Estimated by a model fitted to DFT

rock-salt InTe (111)/rhombohedral Bi (0001) by estimated r2SCAN+rVV10 => interface separation energy 0.66 J m-2
Fm-3m Pd(111) on Im-3m Li(110) by estimated r2SCAN+rVV10 => interface separation energy 3.05 J m-2
Pnma IrGe(011) on Fm-3m SrO(100) by estimated r2SCAN+rVV10 (remark: this method failed a lab check: work of separation) => interface separation energy 1.35 J m-2
Fm-3m VN(100) on R-3m KLuS2(10-14) by estimated r2SCAN+rVV10 (remark: this method failed a lab check: work of separation) => interface separation energy 0.66 J m-2
orthorhombic Ca3VN3 (010)/SiO2 (101) [P4_12_12] by estimated r2SCAN+rVV10 => interface separation energy 2.64 J m-2
trigonal Ta2C (10-10)/tetragonal SnO2 (100) by estimated r2SCAN+rVV10 (remark: this method failed a lab check: work of separation) => interface separation energy 5.49 J m-2
hexagonal NiAs (10-10)/hexagonal CuS (0001) by estimated r2SCAN+rVV10 => interface separation energy 1.09 J m-2
TiSi2 (010) [Fddd]/hexagonal AuSn (0001) by estimated r2SCAN+rVV10 => interface separation energy 2.48 J m-2
Pm-3m YbIn(111) on Fm-3m PtIn2(111) by estimated r2SCAN+rVV10 => interface separation energy 1.9 J m-2
tetragonal CdAs2 (100)/hexagonal LaBr3 (10-10) by estimated r2SCAN+rVV10 => interface separation energy 0.62 J m-2
hexagonal Dy (0001)/C40 NbGe2 (0001) by estimated r2SCAN+rVV10 => interface separation energy 3.15 J m-2
cubic FeCo (110)/antiperovskite Ti3InN (110) by estimated r2SCAN+rVV10 => interface separation energy 4.61 J m-2
hexagonal Ni3N (0001)/monoclinic HfTe3 (001) by estimated r2SCAN+rVV10 => interface separation energy 1.86 J m-2
fcc Rh (100)/rhombohedral NaInSe2 (10-14) by estimated r2SCAN+rVV10 (remark: this method failed a lab check: work of separation) => interface separation energy 2.03 J m-2
B2 ErMg (111)/L12 VRh3 (100) by estimated r2SCAN+rVV10 => interface separation energy 4.02 J m-2
hexagonal YCu5 (11-21)/hexagonal CdSe (10-10) by estimated r2SCAN+rVV10 (remark: this method failed a lab check: work of separation) => interface separation energy 1.43 J m-2
c-BN (110)/α-B6O (01-12) by estimated r2SCAN+rVV10 => interface separation energy 1.8 J m-2
pyrite-type PdAs2 (110)/orthorhombic ScAlN2 (010) [wurtzite (10-10)] by estimated r2SCAN+rVV10 (remark: this method failed a lab check: work of separation) => interface separation energy 1.84 J m-2
tetragonal W2B (101)/pyrochlore Bi2Ru2O7 (111) by estimated r2SCAN+rVV10 => interface separation energy 3.68 J m-2
pyrite-type PdSb2 (111)/β-Ta2N (0001) by estimated r2SCAN+rVV10 => interface separation energy 3.41 J m-2
fcc Au (110)/tetragonal SrNb4O6 (001) by estimated r2SCAN+rVV10 => interface separation energy 1.78 J m-2
rhombohedral Pt3Te4 (0001)/monoclinic Ni3Sn4 (20-1) by estimated r2SCAN+rVV10 => interface separation energy 1.06 J m-2
R-3m Pt3Te4(0001) on Pm-3n V3Ge(111) by estimated r2SCAN+rVV10 => interface separation energy 2.6 J m-2
hexagonal VP (10-10)/rhombohedral Ti5Al2C3 (0001) by estimated r2SCAN+rVV10 => interface separation energy 3.78 J m-2